ML-HSE06 hybrid DFT predicts that Sr₄GaGeTe₂ in #63 has a predicted energy gap of 0.0 eV.

ML-r2SCAN meta-GGA predicts that Ta₁₁Ge₃RuRh in #47 has a ΔH_f of -0.3 eV atom⁻¹.

ML-r2SCAN meta-GGA predicts that the (11-23) surface of Zn4MoN4 in R-3m has a work function φ of 4.2 eV.

ML-r2SCAN meta-GGA gives SrY2TeO7 in P21/c an electron effective mass m* of 0.7 mₑ.

ML-r²SCAN+rVV10 gives Cu₂CdGeTe₃Si in #8 (300 K) an isotopically pure κ_ph of 4 W/mK.

ML-r²SCAN+rVV10 predicts that non-crystalline ZrSe (atomic ratio Zr:Se = 59:41) (remark: a learned potential made the glass) has an elastic modulus of 88 GPa.

ML-r²SCAN+rVV10 predicts that P4mm BaTiO3(110) on P-3m1 La2O2S(0001), fit 3 (remark: this method failed a lab check) has an ideal work of separation (W_sep) of 1.3 J m⁻².

ML-r2SCAN meta-GGA gives NaNbO₂F₂ in #7 an electronic dielectric constant of 3.3.

an ML model of a learned potential predicts that non-crystalline Si–Y–Ti–O–N (22 at.% Si, 14.2 at.% Y, 1.1 at.% Ti, 53.3 at.% O and 9.4 at.% N) has a density (d) of 3.6 g/cm3.

ML-r²SCAN with HSE06 band edges gives the Al_Mg defect in MgCO₃ in #167 (remark: further charges may be stable) a (+/0) CTL above the VBM of 6.1 eV.

ML-r2SCAN meta-GGA predicts that ScCrS₂ in #129 (remark: without LO-TO splitting) has a highest-frequency Γ mode without LO–TO splitting of 340 cm^-1.

ML-r2SCAN meta-GGA gives MnAl₅F₁₈ in #2 (300 K) an isotopically pure κ_ph of 6 W/mK.

an ML model of a dielectric-dependent hybrid+SOC gives a La₀.₅Bi₀.₅ScO₃/PbSn₀.₂₅Ti₀.₇₅O₃ heterostructure, strained to SrSnO₃ (001) (remark: this method failed a lab check) a conduction band offset of PbSn₀.₂₅Ti₀.₇₅O₃ with respect to La₀.₅Bi₀.₅ScO₃ of -1.1 eV.

ML-GW (G₀W₀@r²SCAN) gives BaAgPS₄ in #82 a predicted energy gap of 3.8 eV.

ML-r2SCAN meta-GGA predicts that Pd₅Hg₂In in #139 has a bulk modulus of 144 GPa.

ML-r2SCAN meta-GGA gives In₄Rh₃NiO₁₂ in #191 a plasma energy of 1.0 eV.

ML-HSE06+SOC predicts that an Al₀.₅Ga₀.₅As₀.₉₃₇₅Sb₀.₀₆₂₅/AlAsSb (Sb fraction 0.8125) heterostructure, strained to InP (001) (remark: this method failed a lab check) has a valence band offset of Al₀.₅Ga₀.₅As₀.₉₃₇₅Sb₀.₀₆₂₅ with respect to AlAs₀.₁₈₇₅Sb₀.₈₁₂₅ of -0.3 eV.

ML-r²SCAN with HSE06 band edges gives the Sᵢ defect in YSF in #129 (remark: further charges may be stable) a (+/0) CTL above the VBM of 0.8 eV.

ML-r²SCAN+rVV10 predicts that In(101)/MgF₂(101) (remark: this method failed a lab check) has a separation work of 0.3 J m⁻².

ML-r²SCAN+rVV10 gives the Li₂WSe₄ bilayer (remark: this method failed a lab check) a work of adhesion (W_ad) of 0.20 J m⁻².

ML-r2SCAN meta-GGA predicts that a dilute solid solution of sulfur in La in #194 has a solution energy relative to the elemental solute of -2.7 eV.

ML-r²SCAN with HSE06 band edges gives the N_O defect in cubic ZnO₂ (remark: further charges may be stable) a (0/-) CTL above the VBM of 2.1 eV.

ML-HSE06 hybrid DFT gives the (001) surface of Cu4GeO4 in P42/n (from the bulk band edges) an ionization potential (IP) of 5.8 eV.

ML-r2SCAN meta-GGA predicts that Gd₁₇In₁₅O₄₈ in #2 has a static ε_r of 18.

ML-r²SCAN+rVV10 predicts that Ta₃B₂(111) [P4/mbm]/CuPN₂(100) [I4̄2d] (remark: this method failed a lab check) has an ideal work of separation (W_sep) of 4.0 J m⁻².

ML-r2SCAN meta-GGA gives LiMgFeGe in #119 a plasma energy of 2.7 eV.

ML-HSE06+SOC gives an AlGaAs (Al fraction 0.5625)/GaAs heterostructure, strained to GaAs (110) (remark: this method failed a lab check) a valence band offset of Al₀.₅₆₂₅Ga₀.₄₃₇₅As with respect to GaAs of -0.3 eV.

ML-r²SCAN+rVV10 predicts that Ba₈Au₂P in #2 has a plasma energy of 1.2 eV.

ML-r2SCAN meta-GGA gives a film of NiPb on a-HfSiO₄, with 7 O/nm² at the interface (remark: a learned potential made the glass; this method failed a lab check) a Φ_m,eff of 5.0 eV.

ML-r²SCAN+rVV10 predicts that CuAl(001) [C2/m]/PbO(100) [Pbcm] (remark: this method failed a lab check) has an ideal work of separation (W_sep) of 0.7 J m⁻².

ML-r²SCAN+rVV10 predicts that monolayer InSe on Pb(100) has a work of adhesion W_adh for rigid separation of 0.3 J m⁻².

ML-r²SCAN+rVV10 predicts that the dilute F_Tc defect in Tc in #194 has a solution energy relative to the elemental solute of 0.6 eV.